Estimates, from a fitted model

For each compound: ML-estimated static dielectric constant; ML-estimated modulus of rigidity [gigapascals]; ML-estimated atomic volume [Å³/atom]
TbKSe2S8 = 9.4, 10.3, 25.6
La2Ti2Te7O28 = 17.6, 53, 13.34
CaSc3F11 = 8.6, 43.3, 12.99
BBr = 4.84, 7.8, 24.1
YZn4B3O10 = 9.1, 47.8, 11.02
SrHf0.38Ti0.62O3 = 86, 104, 12.59
Mn7Cd2O22 = 9.4, 20.1, 13.85
Ca3Mg2As4H10O20 = 8.0, 36.2, 10.52
SrHf0.2Ti0.8O3 = 205, 104, 12.21
orthorhombic GdNdO3 (space group #62) = 25.3, 69, 14.93
CsCoClF5 = 4.89, 9.9, 18.31
Co2O3 = 12.6, 113, 8.95
InGa12O15F9 = 10.3, 65, 10.93
BaCd2H16Cl6O8 = 7.1, 11.1, 12.84
monoclinic CrI0.15Br2.85 (space group #12) = 6.1, 12.1, 26.6
Cu3Sr2As6Cl2O13 = 8.9, 21.6, 16.09